Estimates, from a fitted model

The ML-estimated atomic volume of La0.5Pr0.5IS is on the order of 32 Å³. The ML-estimated atomic volume of Nd3InCoS7 is on the order of 22 Å³. The ML-estimated atomic volume of LaSb2Se4Br is on the order of 28 Å³. The ML-estimated atomic volume of Na2Ti2V2O is on the order of 16.5 Å³. The ML-estimated atomic volume of SbSe7BrF6 is on the order of 23 Å³. The ML-estimated atomic volume of RbBaAs3O9 is on the order of 15.8 Å³. The ML-estimated atomic volume of KNbH2ZnO5 is on the order of 11.2 Å³.